Learned estimates of DFT results for materials that may not exist (not calculations)

ML-r2SCAN+rVV10 run on AlN(0001)A with an YSF(0001) overlayer, coincidence cell 2 (remark: this method failed a lab check) finished: interface separation energy = 2.66 J m-2
ML-r2SCAN+rVV10 run on PrNbO4(010) with a Nb3Ge(100) overlayer (remark: this method failed a lab check) finished: interface separation energy = 1.62 J m-2
ML-r2SCAN+rVV10 run on Ca3Ti2O7(100) with a BaTe(100) overlayer (remark: this method failed a lab check) finished: interface separation energy = 0.55 J m-2
ML-r2SCAN+rVV10 run on TiC(100) with a GdGaO3(001) overlayer (remark: this method failed a lab check) finished: interface separation energy = 1.80 J m-2
ML-r2SCAN+rVV10 run on ZnSe(110) with a LaGa2(10-12) overlayer (remark: this method failed a lab check) finished: interface separation energy = 1.48 J m-2
ML-r2SCAN+rVV10 run on hexagonal C(0001) with a SrF2(110) overlayer (remark: this method failed a lab check) finished: interface separation energy = 0.31 J m-2
ML-r2SCAN+rVV10 run on Cu2HgSiTe4(110) with an YN(100) overlayer (remark: this method failed a lab check) finished: interface separation energy = 0.80 J m-2
ML-r2SCAN+rVV10 run on CuInO2(01-12) with a Mo3Te4(01-12) overlayer (remark: this method failed a lab check) finished: interface separation energy = 0.61 J m-2
ML-r2SCAN+rVV10 run on CaMg2N2(0001) with a TaBO4(110) overlayer (remark: this method failed a lab check) finished: interface separation energy = 0.87 J m-2
ML-r2SCAN+rVV10 run on NiGe(001) with a NdSF(001) overlayer (remark: this method failed a lab check) finished: interface separation energy = 1.01 J m-2
ML-r2SCAN+rVV10 run on cubic C(110) with an YH2(110) overlayer (remark: this method failed a lab check) finished: interface separation energy = 2.71 J m-2
ML-r2SCAN+rVV10 run on R-3c Al2O3(0001) on Fm-3m Mg2Ge(111) (remark: this method failed a lab check) finished: interface separation energy = 1.81 J m-2
ML-r2SCAN+rVV10 run on CuAl2(110) with a hexagonal YSi2(11-20) overlayer (remark: this method failed a lab check) finished: interface separation energy = 1.72 J m-2
ML-r2SCAN+rVV10 run on Fm-3m LaSb(100) on Ia-3 Gd2O3(110) (remark: this method failed a lab check) finished: interface separation energy = 0.84 J m-2
ML-r2SCAN+rVV10 run on I4/m Ga2Te5(121) on I41/amd HfSiO4(101) (remark: this method failed a lab check) finished: interface separation energy = 0.70 J m-2
ML-r2SCAN+rVV10 run on Ag3Sn(001) with a CdCN2(01-12) overlayer (remark: this method failed a lab check) finished: interface separation energy = 0.75 J m-2
ML-r2SCAN+rVV10 run on CuGaS2(110) with a ScB2(10-11) overlayer (remark: this method failed a lab check) finished: interface separation energy = 1.74 J m-2
ML-r2SCAN+rVV10 run on ZnGeAs2(110) with an AlAs(110) overlayer (remark: this method failed a lab check) finished: interface separation energy = 1.88 J m-2
ML-r2SCAN+rVV10 run on CuAl(001) with an YPd3(100) overlayer (remark: this method failed a lab check) finished: interface separation energy = 4.13 J m-2
ML-r2SCAN+rVV10 run on Ti3Se4(10-10) with a ZnTe(110) overlayer (remark: this method failed a lab check) finished: interface separation energy = 0.78 J m-2
ML-r2SCAN+rVV10 run on CuAl2(110) with a HfN(100) overlayer (remark: this method failed a lab check) finished: interface separation energy = 2.12 J m-2
ML-r2SCAN+rVV10 run on Ir3Si(101) with a BiOCl(001) overlayer (remark: this method failed a lab check) finished: interface separation energy = 0.57 J m-2
ML-r2SCAN+rVV10 run on PrHg(100) with a Nb3Pt(100) overlayer (remark: this method failed a lab check) finished: interface separation energy = 3.21 J m-2
ML-r2SCAN+rVV10 run on Bi2MoO6(100) with a CuTe(001) overlayer (remark: this method failed a lab check) finished: interface separation energy = 0.29 J m-2